Estimates for ideal, clean interfaces

Within estimated r2SCAN+rVV10, P6/mmm ScB2(10-11) on P21 Te2O5(100) (remark: this method failed a lab check: work of separation) is found to have a work of interfacial separation of 4.62 J/m2.
Pm-3m TmTl(110) on Cm InGa3N4(010) [wurtzite (11-20)] was studied in estimated r2SCAN+rVV10 (remark: this method failed a lab check: work of separation), where its work of interfacial separation equals 2.27 J/m2.
Fd-3m MgCu2(110) on Cmcm TaB(010) was studied in estimated r2SCAN+rVV10, where its work of interfacial separation equals 4.33 J/m2.
Within estimated r2SCAN+rVV10, cubic ScS(100) grown on rhombohedral Ge4As2Te7(0001) (remark: this method failed a lab check: work of separation) is found to have a work of interfacial separation of 0.77 J/m2.
Within estimated r2SCAN+rVV10, Pnma Nb2C(201) on P63/mmc Sm(0001) is found to have a work of interfacial separation of 3.27 J/m2.
Within estimated r2SCAN+rVV10, CsCl-type NdZn(110) grown on pyrochlore Ca2Ta2O7(110) (remark: this method failed a lab check: work of separation) is found to have a work of interfacial separation of 1.22 J/m2.
Within estimated r2SCAN+rVV10, P63/mmc Ti(10-10) on Pnma BaI2(001) (remark: this method failed a lab check: work of separation) is found to have a work of interfacial separation of 0.93 J/m2.
Within estimated r2SCAN+rVV10, fcc Pt(110) grown on orthorhombic LaYO3(001) (remark: this method failed a lab check: work of separation) is found to have a work of interfacial separation of 2.02 J/m2.
Within estimated r2SCAN+rVV10, Fm-3m LiH(100) on Ibam SiSe2(110) is found to have a work of interfacial separation of 0.23 J/m2.
Within estimated r2SCAN+rVV10, cubic CoAl(110) grown on cubic YP(100) is found to have a work of interfacial separation of 1.92 J/m2.
tetragonal Zr3Ge(100) grown on tetragonal MnPd(001) was studied in estimated r2SCAN+rVV10, where its work of interfacial separation equals 3.38 J/m2.
Fm-3m Rb2TeCl6(111) on R-3m Ba3Nb2O8(0001) was studied in estimated r2SCAN+rVV10, where its work of interfacial separation equals 0.31 J/m2.
anti-Ruddlesden-Popper Ca4P2O(001) grown on δ-ZnCl2(010) was studied in estimated r2SCAN+rVV10, where its work of interfacial separation equals 1.08 J/m2.
Within estimated r2SCAN+rVV10, L12 NbIr3(100) grown on orthorhombic Gd3NbO7(010) (remark: this method failed a lab check: work of separation) is found to have a work of interfacial separation of 1.44 J/m2.
cubic CsHgF3(110) grown on cubic TiPtSn(110) was studied in estimated r2SCAN+rVV10, where its work of interfacial separation equals 2.48 J/m2.
fcc Ag(110) grown on trigonal Ni2In3(10-10) was studied in estimated r2SCAN+rVV10, where its work of interfacial separation equals 2.02 J/m2.
L12 NbRh3(100) grown on fcc Pd(100) was studied in estimated r2SCAN+rVV10, where its work of interfacial separation equals 5.93 J/m2.
Within estimated r2SCAN+rVV10, Fd-3m Ti2C(111) on C2/m Ga4GeO8(20-1) (remark: this method failed a lab check: work of separation) is found to have a work of interfacial separation of 4.17 J/m2.
Within estimated r2SCAN+rVV10, P63/mmc Hf(0001) on P63/mmc Ru(0001) is found to have a work of interfacial separation of 5.42 J/m2.
tetragonal MoO2(001) grown on rock-salt KF(100) was studied in estimated r2SCAN+rVV10 (remark: this method failed a lab check: work of separation), where its work of interfacial separation equals 0.72 J/m2.
Within estimated r2SCAN+rVV10, orthorhombic LaCrO3(001) grown on pyrochlore La2Zr2O7(110) is found to have a work of interfacial separation of 1.18 J/m2.
hexagonal Re(10-10) grown on cubic LaTe(100) was studied in estimated r2SCAN+rVV10, where its work of interfacial separation equals 2.54 J/m2.
Within estimated r2SCAN+rVV10, fcc Ag(110) grown on orthorhombic SrN6(001) (remark: this method failed a lab check: work of separation) is found to have a work of interfacial separation of 0.5 J/m2.
Within estimated r2SCAN+rVV10, Os(0001) on a β-YF3-type YF3(111) substrate (remark: this method failed a lab check: a work of adhesion's change between two substrates) is found to have a work of separation (WoS) of 0.72 J/m2.